Predictions of a model fitted to DFT for materials that may not exist (not first-principles results):

| Crystal | Space group | Case | Method | Remark | Result |
|---|---|---|---|---|---|
| MnFe4Co4Si | P-4m2 | - | ML-r2SCAN, quasi-harmonic to first order | - | r2SCAN-calculated average linear thermal expansivity at T = 300 K 9.5 10⁻⁶/K |
| Pd₃P deposited on AlAs(110) | - | - | ML-r2SCAN meta-GGA | - | interface energy 0.53 J m-2 |
| cubic Ir(110) deposited on cubic NaBr(110), coincidence cell 2 | - | - | ML-r2SCAN+rVV10 with HSE06 band edges | this method failed a lab check | ΦBn 1.97 eV |
| cubic CdSe(110)/tetragonal Cu₂ZnSnS₄(100) junction | - | - | ML-r2SCAN+rVV10 with HSE06 band edges | - | valence band offset of CdSe with respect to Cu₂ZnSnS₄ -0.41 eV |
| amorphous Se₆₂As₂₀Te₁₈ | - | - | an ML model of a learned potential | - | ρ 4.55 g cm⁻³ |
| GdCo₂P₂ | I4/mmm, No. 139 | - | ML-DFT (PBEsol) | - | room-temperature resistivity 20.3 micro-ohm cm |
| cubic Al(111) deposited on trigonal Se(101̄0) | - | - | ML-r2SCAN+rVV10 with HSE06 band edges | this method failed a lab check | ΦBn 1.05 eV |
| Ca₃MgH₄I₁₂O₃₆ | P1̄, No. 2 | K_Ca | ML-r2SCAN with HSE06 band edges | further charges may be stable | (1-/0) charge transition level above the VBM 1.15 eV |